Surrogate-model predictions

monoclinic hafnium(IV) oxide, Nb on the Hf site neighboring an interstitial F atom; estimated hybrid DFT (HSE06) (remark: shallow levels aren't counted); (0/+1) donor level below the conduction band: 4.79 eV